These calculated values have been blurred a little, so none is exact

wurtzite GaN, Sc on Ga's site next to interstitial N by approximate HSE06 -> energy gain upon Sc_Ga(0) + N_i(+1) → Sc_Ga–N_i(+1) -0.01 eV
wurtzite AlN, C_N-V_N pair by approximate HSE06 -> fixed-charge binding energy (q = -2) 0.04 eV
4H-SiC, nearest-neighbor pair of a V_C vacancy and substitutional F on the C sublattice by approximate HSE06 -> binding energy for F_C(+1) + v_C(+2) → F_C–v_C(+3) 0.52 eV
monoclinic HfO2 (P21/c), first-neighbour pair formed by F at an interstitial site and one H atom in an interstitial position by approximate HSE06 (remark: F_i–H_i can rearrange into a lower defect; F_i(+1) can rearrange into a lower defect; F_i can rearrange into a lower defect) -> binding energy (positive if they attract) (Fermi level at the host's own trapped hole's level) 0.11 eV
alpha-SnO, F substituting for O next to substitutional Na on the Sn site by approximate HSE06 -> binding energy (positive if they attract) (between neutral defects) 1.13 eV
Hf0.5Zr0.5O2 in hafnia's polar orthorhombic form, with Hf and Zr in alternate (001) planes, complex of an Al_Hf substitution and substitutional Y on the Hf sublattice by approximate HSE06 -> complex binding energy for total charge -2 -0.22 eV
θ-Al2O3, interstitial H atom and Hf on the Al sublattice on neighbouring sites by approximate HSE06 -> energy gain upon Hf_Al(0) + H_i(-1) → Hf_Al–H_i(-1) 0.71 eV
wurtzite ZnO (P63mc), Ag on Zn's site next to Ga on Zn's site by approximate HSE06 -> charge-conserving binding energy for Ag_Zn(0) + Ga_Zn(+1) → Ag_Zn–Ga_Zn(+1) 0.31 eV
silicon, first-neighbour pair formed by a single Pt atom replacing Si and the Zn-on-Si substitution by approximate HSE06 -> binding energy for Pt_Si(+1) + Zn_Si(-1) → Pt_Si–Zn_Si(0) 1.81 eV
α-quartz SiO2, substitutional B on the Si site next to a vacant O site by approximate HSE06 -> fixed-charge binding energy (q = +1) 4.57 eV
hafnon (HfSiO4), nearest-neighbor pair of interstitial H and P in place of one Si atom by approximate HSE06 (remark: the host may rearrange around P_Si–H_i(-6); some electrons of P_Si–H_i(-6) may be the host's own; P_Si–H_i(-6) may not be converged; some electrons of P_Si(-5) may be the host's own; P_Si(-5) may not be converged) -> pair binding energy at total charge -6 -0.3 eV
cubic BN, C atom occupying a B site next to a B vacancy by approximate HSE06 -> binding energy, neutral complex from neutral partners 4.03 eV
alpha-quartz GeO2, N at a site normally held by O in the first coordination shell of P occupying one Ge site by approximate HSE06 -> association energy for N_O(-1) + P_Ge(+1) → N_O–P_Ge(0) 0.84 eV
β-Si3N4, O at an interstitial site adjacent to a vacancy left by a missing Si atom by approximate HSE06 (remark: v_Si–O_i(-4) may not be converged; v_Si–O_i can rearrange into a lower defect; v_Si can rearrange into a lower defect; the host may rearrange around O_i(-2)) -> binding energy associated with v_Si(-2) + O_i(-2) → v_Si–O_i(-4) 0.07 eV
monoclinic Ga2O3, 1NN complex of a single Ga interstitial with a single C atom replacing O by approximate HSE06 -> energy released by the reaction C_O(0) + Ga_i(+1) → C_O–Ga_i(+1) 4.21 eV
zinc-blende GaSb, Ga at a site normally held by Sb in the first coordination shell of Si occupying one Sb site by approximate HSE06 -> Fermi-level-dependent binding energy at the conduction band's bottom -0.5 eV